Predictions of a model fitted to DFT for real and hypothetical materials:

crystal; method; remark; formation energy relative to the pure elements [eV per atom]
tin indium tungsten gallium oxide glass (Sn0.34In0.27W0.22Ga0.17O2); ML-r²SCAN+rVV10; a learned potential made the glass; -1.9
Hf-Ta-B-Ni glass (13 at.% Ta, 10 at.% B and 5 at.% Ni, balance Hf); ML-r2SCAN; a learned potential made the glass; 0.0
amorphous Hf33La23Ta23Si21 oxide; ML-r²SCAN+rVV10; a learned potential made the glass; -3.4
amorphous Fe77Si13Cr10; ML-r2SCAN; a learned potential made the glass; 0.1
P-Sr-O glass (cation ratio P:Sr = 96:4); ML-r²SCAN+rVV10; a learned potential made the glass; -2.2
zinc germanium tungsten silicon oxide glass (Zn0.5Ge0.33W0.1Si0.07O1.6); ML-r²SCAN+rVV10; a learned potential made the glass; -1.9
amorphous Ag89Mg11 oxide; ML-r²SCAN+rVV10; a learned potential made the glass; -0.6
amorphous W45Pt32Si17Ni6; ML-r2SCAN; a learned potential made the glass; 0.0